* rhombohedral FeSb2Se4 (R-3m): ML-r²SCAN+rVV10 (remark: without LO-TO splitting) maximum zone-center phonon frequency (no LO-TO splitting) 219 cm⁻¹
* monoclinic OsAsTe (P21/c): ML-r2SCAN meta-GGA (remark: without LO-TO splitting) maximum zone-center phonon frequency (no LO-TO splitting) 278 cm⁻¹
* triclinic Co(O2)F4 (P-1): ML-r²SCAN+rVV10 (remark: without LO-TO splitting) maximum zone-center phonon frequency (no LO-TO splitting) 1727 cm⁻¹
* Sr5Sn5Te5Se12O18 (P2): ML-r2SCAN meta-GGA (remark: without LO-TO splitting) maximum zone-center phonon frequency (no LO-TO splitting) 748 cm⁻¹
* rhombohedral Fe2MgZrO6 (R3): ML-HSE06 hybrid DFT (remark: without LO-TO splitting) maximum zone-center phonon frequency (no LO-TO splitting) 700 cm⁻¹
* monoclinic Ag2ZrF6 (C2/c): ML-r²SCAN0 (remark: without LO-TO splitting) maximum zone-center phonon frequency (no LO-TO splitting) 557 cm⁻¹
* CeTh7Co4Bi2O25 (Pbam): ML-PBEsol+U (remark: without LO-TO splitting) maximum zone-center phonon frequency (no LO-TO splitting) 687 cm⁻¹
* BiCuS2 (R-3m): ML-r²SCAN+rVV10 (remark: without LO-TO splitting) maximum zone-center phonon frequency (no LO-TO splitting) 369 cm⁻¹
* orthorhombic Ca2AgBiF8 (Cmmm): ML-r2SCAN meta-GGA (remark: without LO-TO splitting) maximum zone-center phonon frequency (no LO-TO splitting) 439 cm⁻¹
* monoclinic La2NpO6 (Cm): ML-HSE06 hybrid DFT (remark: without LO-TO splitting) maximum zone-center phonon frequency (no LO-TO splitting) 680 cm⁻¹
* Ba2GdTaO6 (P4/mmm): ML-r²SCANh (remark: without LO-TO splitting) maximum zone-center phonon frequency (no LO-TO splitting) 806 cm⁻¹
* CoCu28Ir3 (C2/m): ML-r2SCAN meta-GGA (remark: without LO-TO splitting) maximum zone-center phonon frequency (no LO-TO splitting) 285 cm⁻¹
* monoclinic CsBiSiO4 (P21/m): ML-r2SCAN meta-GGA (remark: without LO-TO splitting) maximum zone-center phonon frequency (no LO-TO splitting) 980 cm⁻¹
* Na3POS3 (Cmc21): ML-r2SCAN meta-GGA (remark: without LO-TO splitting) maximum zone-center phonon frequency (no LO-TO splitting) 1070 cm⁻¹
* tetragonal La4ZrAs5 (I4): ML-r2SCAN meta-GGA (remark: without LO-TO splitting) maximum zone-center phonon frequency (no LO-TO splitting) 191 cm⁻¹
* monoclinic ordered BaGe0.5Sn0.5Se2 (P2/m): ML-r²SCAN+rVV10 (remark: without LO-TO splitting) maximum zone-center phonon frequency (no LO-TO splitting) 174 cm⁻¹